Neural-network predictions (not first-principles results):

With ML-r2SCAN with HSE06's shift, we obtain for Al0.61Si0.35Sr0.04O1.66 glass (remark: a learned potential made the glass; this method failed a lab check) a refractive index at a wavelength of 633 nm of 1.596.
Calculations on a Cr atom occupying a Ta lattice site (CrTa) in TaMg2N3 [C2/m, No. 12] (under the most favorable growth conditions for the defect) with ML-r2SCAN with HSE06 band edges (remark: further charges may be stable) yield a formation energy in the 0 charge state with the Fermi level at the valence band maximum of 1.36 eV.
Calculations on Ba2Mg2Co4NiRh3 [Cmm2] with ML-DFT-r2SCAN yield an elastic constant C12 of 52 GPa.
With ML-DFT-r2SCAN, we obtain for Ni8NbSc3 [R3m, No. 160] a (ρλ)_max (worst transport axis) of 19.8 ×10⁻¹⁶ Ω m².
Calculations on NpCeCs4Se7 [C2/c, No. 15] with ML-r2SCAN+rVV10 yield a separation of the two highest valence bands in the VBM spin channel of 0.010 eV.
With ML-r2SCAN+rVV10 shifted to the HSE06 gap, we obtain for Ga2Rb2As2O [P3, No. 143] a linear absorption coefficient (direct transitions, 589 nm) of 2.4 per μm.
Calculations on CuGeN2H12O6 [P-1, No. 2] with ML-r2SCAN+rVV10 yield a relative change in magnetic moment per unit volumetric strain, (dM/M)/(dV/V) of 0.01.
Calculations on YCaSi2 [Pmma, No. 51] with ML-DFT-r2SCAN yield an absorptance averaged over the solar spectrum in the opaque limit of 55.2 %.
With ML-DFT-r2SCAN, we obtain for Sc2Pd2Zr [I4/m] an average imaginary part of the interband relative permittivity (800–2500 nm) of 42.1.
With ML-DFT-r2SCAN, we obtain for Ba2NbBiS2O4 [I4/m] a largest gap in the vibrational density of states (VDOS) of 121 cm-1.
With ML-r2SCAN and HSE06, we obtain for IrY2S6 [P2_1/c, No. 14] an αe of 32.1 Å³ per formula unit.
With ML-DFT-HSE06, we obtain for Sb2O6Se [P2_12_12, No. 18] a refractive index anisotropy (Δn) of 0.147.